Estimates for ideal, clean interfaces

1. TiW (100) [Fd3̄m] [bcc (100)] grown on DyH₂ (111) [Fm3̄m]: ML-predicted r2SCAN+rVV10 work of interfacial separation 2.3 J/m2
2. ScS (100) [Fm3̄m] grown on TiRu (111) [Pm3̄m]: ML-predicted r2SCAN+rVV10 work of interfacial separation 2.8 J/m2
3. SrMoO₄ (001) [I4₁/a] grown on Ba₃SiO₅ (001) [I4/mcm]: ML-predicted r2SCAN+rVV10 work of interfacial separation 0.7 J/m2
4. Ti (101̄1) [P6₃/mmc] grown on SrPd₅ (101̄0) [P6/mmm]: ML-predicted r2SCAN+rVV10 work of interfacial separation 5.1 J/m2